Estimates, from a fitted model

# ML-estimated volume per atom V₀ [Å³ per atom]; ML-estimated formation energy [eV atom⁻¹]; ML-estimated temperature of fusion [K]; ML-estimated thermal conductivity k [W m⁻¹ K⁻¹]; ML-estimated bulk modulus [GPa]
P3C: 17.68 0.17 815 18.4 32.7
Al0.96Au0.04B6H6C2Cl6: 15.72 -0.63 489 2.30 10.7
MnSiTe: 22.7 -0.32 1156 6.3 39.1
Nb2NiB10: 8.32 -0.40 2194 28.1 242
SnH10F4O5: 8.94 -1.4 427 1.50 19.8
SmAgSe2 (samarium silver selenide): 25.0 -1.4 1438 0.85 56
SrCs2SnS4: 32.5 -1.5 1279 0.78 21.2
Sr2CaSO6: 13.28 -2.8 1910 2.14 106
Ga4Re intermetallic: 18.46 -0.17 1187 12.4 102
Br0.9I0.1: 34.2 -0.12 353 0.57 9.3
In6Ag2Te7Se3: 32.1 -0.41 1068 0.77 34.0
orthorhombic CaGd2CuO5 (calcium gadolinium copper oxide) (Pnma): 13.12 -3.0 2125 2.35 129
KAuSe2O8: 15.01 -0.9 711 2.31 26.8
BaBiBrO2: 22.8 -2.1 1325 1.14 40.0
SbSSe2F6: 19.35 -1.6 396 0.86 12.8
Rb0.4Bi1.6O3 (rubidium bismuth oxide): 17.56 -1.2 1160 1.07 51